Approximate values from a learned model for known or invented materials (not simulated directly)

We ran ML-DFT (r2SCAN) on the a-SiO2/tantalum oxide/a-HfO2 heterostructure (remark: a learned potential made the glass; this method failed a lab check; the HfO2 is largely crystalline) and found that its threshold voltage shift ΔVth is -0.22 V.

When an amorphous SiO2–HfO2 dielectric stack incorporating a layer of Sn–Zr–O with cation fractions of 50% Sn and 50% Zr is calculated with ML-DFT (r2SCAN) (remark: a learned potential made the glass; this method failed a lab check; the HfO2 is largely crystalline), the threshold voltage shift ΔVth is -0.10 V.

We ran ML-DFT (r2SCAN) on an amorphous SiO2–HfO2 dielectric stack incorporating a layer of Sc–Ti–O with cation fractions of 75% Sc and 25% Ti (remark: a learned potential made the glass; this method failed a lab check; the HfO2 is largely crystalline) and found that its threshold voltage shift ΔVth is -0.08 V.

We ran ML-DFT (r2SCAN) on amorphous SiO2/HfO2 with an oxide layer of 75% Mo and 25% Ca (remark: a learned potential made the glass; this method failed a lab check; the HfO2 is largely crystalline) and found that its threshold voltage shift ΔVth is -0.42 V.